Surrogate-model predictions for known or invented materials

Q: What does ML-r²SCAN+rVV10 give for amorphous Si67Te33 (remark: a learned potential made the glass)?
A: The per-atom formation energy is 0.1 eV atom⁻¹.

Q: What does ML-r²SCAN+rVV10 give for Si0.64Ca0.2Y0.16O1.067N0.436 glass (remark: a learned potential made the glass)?
A: The per-atom formation energy is -2.6 eV atom⁻¹.

Task: estimate the ML-r²SCAN+rVV10 result for (La2O3)0.76(Nb2O5)0.2(Ta2O5)0.04 glass (remark: a learned potential made the glass).
Answer: per-atom formation energy -3.6 eV atom⁻¹

Q: What does ML-r²SCAN+rVV10 give for (ZnO)0.658(In2O3)0.255(Al2O3)0.087 glass (remark: a learned potential made the glass)?
A: The per-atom formation energy is -1.9 eV atom⁻¹.

Task: estimate the ML-r²SCAN+rVV10 result for Ag18Sb76Se6 glass (at.%) (remark: a learned potential made the glass).
Answer: per-atom formation energy 0.1 eV atom⁻¹

Task: estimate the ML-r²SCAN+rVV10 result for amorphous W98Al2 oxide (remark: a learned potential made the glass).
Answer: per-atom formation energy -2.2 eV atom⁻¹

Task: estimate the ML-r²SCAN+rVV10 result for Ge0.38Ti0.31Mg0.31O1.381N0.206 glass (remark: a learned potential made the glass).
Answer: per-atom formation energy -2.4 eV atom⁻¹

Q: What does ML-r²SCAN+rVV10 give for amorphous Ta47Al44Zr9 oxide (remark: a learned potential made the glass)?
A: The per-atom formation energy is -3.1 eV atom⁻¹.

Task: estimate the ML-r²SCAN+rVV10 result for amorphous C44Ge31La25 oxide (remark: a learned potential made the glass).
Answer: per-atom formation energy -2.5 eV atom⁻¹

Q: What does ML-r²SCAN+rVV10 give for As13Sb16Se71 glass (at.%) (remark: a learned potential made the glass)?
A: The per-atom formation energy is 0.0 eV atom⁻¹.

Task: estimate the ML-r²SCAN+rVV10 result for amorphous Ge29Sb18Te53 (remark: a learned potential made the glass).
Answer: per-atom formation energy 0.1 eV atom⁻¹

Q: What does ML-r²SCAN give for amorphous P83Ta17 (remark: a learned potential made the glass)?
A: The per-atom formation energy is -0.2 eV atom⁻¹.